Estimated by a model fitted to DFT

polar orthorhombic HfO$_2$ (No. 29), Co$_\text{i}$-H$_\text{i}$ pair
functional: ML-HSE06 hybrid DFT
remark: shallow levels aren't counted
trap level E$_t$ − E$_v$ (+3/+4): 1.45 eV

theta-Al$_2$O$_3$ (No. 12), Cd$_\text{Al}$-V$_\text{Al}$ pair
functional: ML-estimated HSE06 hybrid DFT
binding energy of the complex for neutral pair from neutral constituents (> 0 is attractive): 0.77 eV